Machine-learning estimates, not calculations

We ran ML-estimated r2SCAN+rVV10 on CuAu-I-type platinum manganese (101) on hexagonal rhenium(0001) and found that its W_sep is 4.64 J/m^2.

We ran ML-estimated r2SCAN+rVV10 on monoclinic xenon tetrafluoride (102̄) on cubic zinc selenide (110) and found that its W_sep is 0.67 J/m^2.

When Pmmn Cu3Sn(100) on Fm-3m RbF(100) is calculated with ML-estimated r2SCAN+rVV10 (remark: this method failed a lab check: work of separation), the W_sep is 0.31 J/m^2.

When B1 holmium monosulfide (100) on B2 TmTl(100) is calculated with ML-estimated r2SCAN+rVV10, the W_sep is 1.91 J/m^2.

We ran ML-estimated r2SCAN+rVV10 on tetragonal ditantalum silicide (101) on B35 CoSn(202̄1) and found that its W_sep is 3.53 J/m^2.

When cubic LaPb₃(100) on tetragonal barium tritelluride (001) is calculated with ML-estimated r2SCAN+rVV10 (remark: this method failed a lab check: work of separation), the W_sep is 1.24 J/m^2.

When R-3m PtCoO2(11-20) on Cmcm BaPd(010) is calculated with ML-estimated r2SCAN+rVV10, the W_sep is 2.17 J/m^2.

When hafnium oxide (010) (Pbca) on tetragonal zinc diphosphide (001) is calculated with ML-estimated r2SCAN+rVV10, the W_sep is 1.27 J/m^2.

When Fm-3m Ir(100) on Pbcn Mo2C(111) is calculated with ML-estimated r2SCAN+rVV10, the W_sep is 5.27 J/m^2.

We ran ML-estimated r2SCAN+rVV10 on Cmcm BaPd(010) on P6/mmm TaB2(10-12) and found that its W_sep is 2.28 J/m^2.

When cubic titanium carbide (100) on α-V₃S(100) is calculated with ML-estimated r2SCAN+rVV10, the W_sep is 2.98 J/m^2.

When cubic FeCo(110) on monoclinic copper germanium selenide (010) is calculated with ML-estimated r2SCAN+rVV10 (remark: this method failed a lab check: work of separation), the W_sep is 2.32 J/m^2.

We ran ML-estimated r2SCAN+rVV10 on R-3m NaTmS2(10-14) on P4/nmm LaSF(001) and found that its W_sep is 1.14 J/m^2.

When tetragonal lutetium orthovanadate (100) on orthorhombic potassium peroxide (110) is calculated with ML-estimated r2SCAN+rVV10, the W_sep is 1.08 J/m^2.

We ran ML-estimated r2SCAN+rVV10 on fcc copper(100) on cubic pyrochlore calcium pyrotantalate (110) (remark: this method failed a lab check: work of separation) and found that its W_sep is 0.66 J/m^2.

We ran ML-estimated r2SCAN+rVV10 on orthorhombic ZrPtGe(100) on cubic indium antimonide (110) (remark: this method failed a lab check: work of separation) and found that its W_sep is 2.13 J/m^2.